# Learned estimates of DFT results for materials that may not exist (not calculations)

Crystal	Space group	System	Theory	Result
GeHI3O9	P21/c, monoclinic	-	ML-r2SCAN	formation energy -0.7 eV per atom
Ag	-	dilute-limit Ir incorporation	ML-r2SCAN	heat of solution from its element 1.6 eV